compound, method, remark, estimated optical band gap (Tauc) [eV]
a-In44Sb41Ge11S4, ML-r²SCAN with HSE06's shift, a learned potential made the glass; this method failed a lab check, 0.27
a-Al2O3-La2O3-Ta2O5 (molar ratio 40:37:23), ML-r²SCAN with HSE06's shift, a learned potential made the glass; this method failed a lab check, 5.30
amorphous Si77Nb21La2 oxide, ML-r²SCAN with HSE06's shift, a learned potential made the glass; this method failed a lab check, 4.92
a-Al2O3-Bi2O3-La2O3 (molar ratio 69:20:11), ML-r²SCAN with HSE06's shift, a learned potential made the glass; this method failed a lab check, 4.23
a-Al2O3-La2O3-WO3 (molar ratio 67.9:15.6:16.5), ML-r²SCAN with HSE06's shift, a learned potential made the glass; this method failed a lab check, 4.66
amorphous Si74La26 oxynitride with 25% N, ML-r²SCAN with HSE06's shift, a learned potential made the glass; this method failed a lab check, 5.14
amorphous Al35Si34Mo31 oxynitride with 32% N, ML-r²SCAN with HSE06's shift, a learned potential made the glass; this method failed a lab check, 3.56
a-Si0.6La0.24Al0.16O0.83N0.65, ML-r²SCAN with HSE06's shift, a learned potential made the glass; this method failed a lab check, 4.64
a-Ta2O5-GeO2 (molar ratio 46:54), ML-r²SCAN with HSE06's shift, a learned potential made the glass; this method failed a lab check, 4.92
amorphous Si88P12 oxynitride with 71% N, ML-r²SCAN with HSE06's shift, a learned potential made the glass; this method failed a lab check, 4.85
a-La2O3-TiO2 (molar ratio 57.5:42.5), ML-r²SCAN with HSE06's shift, a learned potential made the glass; this method failed a lab check, 4.69
amorphous Hf48Zr36Ta16 oxide, ML-r²SCAN with HSE06's shift, a learned potential made the glass; this method failed a lab check, 4.98